Machine-learning estimates (not simulated directly):

Compound & Space group & Functional & Result \\
\hline
CdBaB₂O₅ & C2, monoclinic & ML-HSE06, on the structure from r²SCAN & ion-clamped dielectric constant from the HSE06 hybrid functional 2.93 \\
AlZnPSe & Imm2, orthorhombic & ML-r²SCAN and r²SCAN+rVV10 & clamped-ion dielectric permittivity ε(∞) 6.88 \\